Estimates from a network trained on simulations for real and hypothetical materials.

According to ML-r²SCAN+rVV10, ML MoTe2 in contact with Ti3C2Cl2 has a work of separation without relaxation of 0.26 J m⁻². According to ML-HSE06 hybrid DFT, ZnZrTa2O8 (P-1) has an ε(0) of 26.1.